Machine-learning estimates, not calculations

surrogate r2SCAN+rVV10 gives P63/mmc Lu(0001) on Fddd TiSi2(111) an interfacial work of separation of 3.22 J/m2.
surrogate r2SCAN+rVV10 predicts that the SrMg(111) (Pm-3m)/hafnium(10-11) (P6_3/mmc) interface has an interfacial work of separation of 2.12 J/m2.
surrogate r2SCAN+rVV10 predicts that the zirconium disilicide (021) (Cmcm)/Ru2Si(100) (Pnma) interface has an interfacial work of separation of 4.74 J/m2.
surrogate r2SCAN+rVV10 predicts that the ThNi2(10-11) (P6/mmm)/bismuth vanadate (010) (Pbcn) interface (remark: this method failed a lab check: work of separation) has an interfacial work of separation of 2.08 J/m2.
surrogate r2SCAN+rVV10 gives the LiTl(110) (Pm-3m)/chromium aluminum carbide (0001) (P6_3/mmc) interface an interfacial work of separation of 2.59 J/m2.
surrogate r2SCAN+rVV10 predicts that the ditungsten carbide (010) (Pbcn)/scandium diboride (11-20) (P6/mmm) interface has an interfacial work of separation of 4.82 J/m2.
surrogate r2SCAN+rVV10 gives P-62m Pt2Ge(10-10) on I4/mcm Mo5Si3(100) an interfacial work of separation of 4.39 J/m2.
surrogate r2SCAN+rVV10 predicts that the Zr5Ge3(0001) (P6_3/mcm)/aluminum(100) (Fm-3m) interface has an interfacial work of separation of 2.88 J/m2.
surrogate r2SCAN+rVV10 predicts that the CsS(011) (Immm)/RbHoSe2(10-14) (R-3m) interface has an interfacial work of separation of 0.3 J/m2.
surrogate r2SCAN+rVV10 predicts that the titanium diboride (0001) (P6/mmm)/HfIr3(110) (Pm-3m) interface has an interfacial work of separation of 6.42 J/m2.
surrogate r2SCAN+rVV10 gives Pnma PtSi(101) on Cc Cu2SiSe3(010) (remark: this method failed a lab check: work of separation) an interfacial work of separation of 1.37 J/m2.
surrogate r2SCAN+rVV10 predicts that the FeCo(110) (Pm-3m)/zirconium(0001) (P6_3/mmc) interface has an interfacial work of separation of 4.48 J/m2.
surrogate r2SCAN+rVV10 gives a film of cobalt(0001) on B-terminated yttrium diboride (0001) (remark: this method has passed no lab check, and failed one on pairs that react) an interfacial work of separation of 5.61 J/m2.
surrogate r2SCAN+rVV10 predicts that the AuSn4(001) (Ccce)/copper zinc silicon sulfide (110) (Pmn2_1) interface (remark: this method failed a lab check: work of separation) has an interfacial work of separation of 0.4 J/m2.
surrogate r2SCAN+rVV10 gives the Hf3Te2(001) (I4/mmm)/nickel oxide (100) (Fm-3m) interface (remark: this method failed a lab check: work of separation) an interfacial work of separation of 0.69 J/m2.
surrogate r2SCAN+rVV10 predicts that the PdCu3(110) (Pm-3m)/indium(I) bromide (110) (Cmcm) interface (remark: this method failed a lab check: work of separation) has an interfacial work of separation of 1.47 J/m2.
surrogate r2SCAN+rVV10 gives a film of antimony(0001) on Al-terminated Ta2AlC(0001) (remark: this method has passed no lab check, and failed one on pairs that react) an interfacial work of separation of 1.09 J/m2.
surrogate r2SCAN+rVV10 gives P42/mnm ZnSb2O6(100) on P42/mnm ZnF2(100) an interfacial work of separation of 2.23 J/m2.
surrogate r2SCAN+rVV10 gives the nickel arsenide (10-10) (P6_3/mmc)/LaSb5O12(10-14) (R-3m) interface (remark: this method failed a lab check: work of separation) an interfacial work of separation of 1.02 J/m2.
surrogate r2SCAN+rVV10 predicts that the LaCu2(10-11) (P6/mmm)/potassium(110) (Im-3m) interface has an interfacial work of separation of 0.69 J/m2.
surrogate r2SCAN+rVV10 gives the vanadium(110) (Im-3m)/vanadium pentoxide (001) (P2_1/m) interface (remark: this method failed a lab check: work of separation) an interfacial work of separation of 4.63 J/m2.
surrogate r2SCAN+rVV10 gives P213 RhSi(100) on P4/nmm TmOI(001) (remark: this method failed a lab check: work of separation) an interfacial work of separation of 0.44 J/m2.
surrogate r2SCAN+rVV10 gives the YPt3(100) (Pm-3m)/rubidium fluoride (100) (Fm-3m) interface (remark: this method failed a lab check: work of separation) an interfacial work of separation of 1 J/m2.
surrogate r2SCAN+rVV10 predicts that a film of scandium(0001) on V-terminated SrVO3(001) (remark: this method has passed no lab check, and failed one on pairs that react) has an interfacial work of separation of 3.62 J/m2.